Estimates, from a fitted model

# ML-estimated lattice constant c [ångströms]; ML-estimated melting point T_m [K]; ML-estimated θ_D [K]
CuIr2Te3.77S0.23 [P-3m1]: 10.0 1224 159
CeAgSb [P63/mmc]: 9.0 1527 213
RhGaTm [P-62m]: 4.42 1578 233
KTaSi3O9 [P-6c2]: 10.6 1692 478
V2YbK2CsO8 [P-3m1]: 8.2 1591 319
BaNi1.4Ge0.6As2 [I4/mmm]: 13.6 1373 260
Sc2SeO2 [P-3m1]: 7.9 2150 491
LaFeSi3 [I4mm]: 9.9 1580 445
Nb3Ba4NaO12 [P6_3mc]: 13.2 1829 403
GdSeF [P4/nmm]: 7.8 1839 305
NdH3Ru3O6 [R3m]: 11.3 1315 380
Ba0.51Sr0.49TiO3 [P4mm]: 6.3 1983 459
Eu2SeBr2O3 [I4/m]: 10.5 1324 219
TaH2 [I4/mmm]: 4.16 1309 387
Cu1.35Mn0.71As0.705Sb0.235 [P4/nmm]: 6.2 1066 241
CdBaPCl [P4/nmm]: 12.6 1283 246